Learned estimates of DFT results for known or invented materials (not calculations)

Within ML-DFT (r2SCAN), melt-quenched amorphous Ta0.81Ba0.19O2.215 (remark: a learned potential made the glass) is found to have a static dielectric constant of 17.6.

Pm substituting for Zn (Pm_{Zn}) in MgZnO2 in Pmc21, no. 26 was studied in ML-hybrid DFT (HSE06) (remark: further charges may be stable; 4f levels left out), where its transition level above valence band (+1/0) equals 3.80 eV.

Sr substituting for Ag (Sr_{Ag}) in Ag2CdTiSeS3 in Cm, no. 8 was studied in an ML model of the study of a defect (r2SCAN+rVV10, against HSE06's band edges) (remark: further charges may be stable), where its defect's formation energy in mid-gap, under the growth that favours it equals 1.50 eV.

Within ML-HSE06 + SOC, the interface of AlSb with In0.8125Ga0.1875P0.6875Sb0.3125, (110) orientation, at the in-plane lattice constant of In0.375Ga0.625As (remark: this method failed a lab check) is found to have an electron barrier from the first layer into the second of -0.20 eV.

YMg12Al3Pd2Rh in P-31m was studied in ML-DFT (r2SCAN), where its bulk modulus equals 62 GPa.

Within ML-r2SCAN on a learned potential's paths, Cu migration by the interstitial mechanism in Cu2AlNbO6 in Fm-3m (charge: 2, path: the easiest) is found to have a migration barrier of 0.47 eV.

Within ML-DFT (PBEsol), FeGa(011) surface in Pnma, no. 62 is found to have a work function of 4.48 eV.

Within ML-DFT (r2SCAN), Nb3Bi on an amorphous ZrO2 substrate (remark: a learned potential made the glass; this method failed a lab check) is found to have an effective work function of 4.09 eV.